ML-HSE06 predicts that Ge19As22Sb11Se7S41 glass (at.%) (remark: a learned potential made the glass) has an estimated electronic gap not counting tail states of 2.18 eV.
ML-r2SCAN+rVV10 gives La(100) [Fm-3m] deposited on Ti6Ge5(010) [Ibam] (remark: this method failed a lab check) a W_sep of 2.41 J/m2.
ML-HSE06 gives the (10-10) surface of ZnS (P63mc) (from the bulk band edges) a valence band maximum below the vacuum level of 6.88 eV.
ML-r2SCAN+rVV10 gives the (110) surface of Cr5Se4 (I4/m) a work function of 4.15 eV.